Compound  Method  Remark  n-type Schottky barrier height [eV]
bcc Nb (110)/tetragonal ZnSnP2 (110) interface  ML-r2SCAN+rVV10 with HSE06 band edges  this method failed a lab check  0.75
cubic YB12 (110)/double perovskite Ca3WO6 (001) interface  ML-r2SCAN+rVV10 with HSE06 band edges  this method failed a lab check  0.68
fcc Au (111)/rhombohedral ZnGeO3 (0001) interface  ML-r2SCAN+rVV10 with HSE06 band edges  this method failed a lab check  1.95
R-3m Pt3Te4(0001) on Fd-3m Ge(100)  ML-r2SCAN+rVV10 with HSE06 band edges  this method failed a lab check  0.62
cubic Sc3InN (100)/tetragonal BiOF (001) interface  ML-r2SCAN+rVV10 with HSE06 band edges  this method failed a lab check  0.75
fcc Co (100)/grossite CaAl4O7 (110) interface  ML-r2SCAN+rVV10 with HSE06 band edges  this method failed a lab check  2.14
tetragonal NbP (001)/orthorhombic Gd3GaO6 (110) interface  ML-r2SCAN+rVV10 with HSE06 band edges  this method failed a lab check; 4f levels left out  1.55
α-Th (100)/tetragonal ZnCN2 (110) interface  ML-r2SCAN+rVV10 with HSE06 band edges  this method failed a lab check  1.89
β′-NbRu (101)/defect chalcopyrite ZnAl2Se4 (100) interface  ML-r2SCAN+rVV10 with HSE06 band edges  this method failed a lab check  1.65
hexagonal Ti (0001)/tetragonal CuAlS2 (110) interface  ML-r2SCAN+rVV10 with HSE06 band edges  this method failed a lab check  1.04
cubic RuAl (100)/tetragonal SnO2 (100) interface  ML-r2SCAN+rVV10 with HSE06 band edges  this method failed a lab check  -0.19
cubic MgAg (100)/rock-salt MgO (100) interface  ML-r2SCAN+rVV10 with HSE06 band edges  this method failed a lab check  2.81